{"compound": "Au5Ca8In3Y2Zn2", "space_group": "Cmce, #64", "method": "ML-r2SCAN meta-GGA", "plasma frequency [eV]": 2.4}
{"compound": "AlGa11Sc", "space_group": "C2/m, #12", "method": "ML-r2SCAN meta-GGA", "plasma frequency [eV]": 6.3}
{"compound": "CCeSi2Ti2", "space_group": "P4/mmm, #123", "method": "ML-r2SCAN meta-GGA", "plasma frequency [eV]": 2.3}
{"compound": "Mn2RhGa", "space_group": "F-43m", "method": "ML-r2SCAN meta-GGA", "plasma frequency [eV]": 4.1}
{"compound": "HfTiFeCo", "space_group": "F-43m", "method": "ML-r2SCAN meta-GGA", "plasma frequency [eV]": 4.4}
{"compound": "Al3Ge2", "space_group": "I4/mmm, #139", "method": "ML-r²SCAN, from the Fermi surface", "mean plasma frequency [eV]": 7.7}
{"compound": "Ag2ScGa6", "space_group": "C2/m", "method": "ML-r2SCAN meta-GGA", "plasma frequency [eV]": 5.3}
{"compound": "Co2Pt5", "space_group": "C2/c, #15", "method": "ML-r2SCAN meta-GGA", "plasma frequency [eV]": 3.9}
{"compound": "GeLaTi", "space_group": "P4/nmm, #129", "method": "ML-r²SCAN, from the Fermi surface", "mean plasma frequency [eV]": 2.3}
{"compound": "Ca3Pd2Sr2", "space_group": "C2/m, #12", "method": "ML-r2SCAN meta-GGA", "plasma frequency [eV]": 2.8}
{"compound": "Al3GeIrSnY3", "space_group": "P-6, #174", "method": "ML-r2SCAN meta-GGA", "plasma frequency [eV]": 2.8}
{"compound": "PtRh2", "space_group": "Fd-3m, #227", "method": "ML-r2SCAN meta-GGA", "plasma frequency [eV]": 8.2}
{"compound": "FeNb2Ru3", "space_group": "Pm, #6", "method": "ML-r2SCAN meta-GGA", "plasma frequency [eV]": 2.8}
{"compound": "La4Pd3Sb8", "space_group": "Pmc21", "method": "ML-r²SCAN+rVV10", "plasma frequency [eV]": 3.0}
{"compound": "Ga4Ni3Sr3", "space_group": "C2/m, #12", "method": "ML-r2SCAN meta-GGA", "plasma frequency [eV]": 3.1}
{"compound": "Ba2Mg12In7", "space_group": "Amm2", "method": "ML-r2SCAN meta-GGA", "plasma frequency [eV]": 3.1}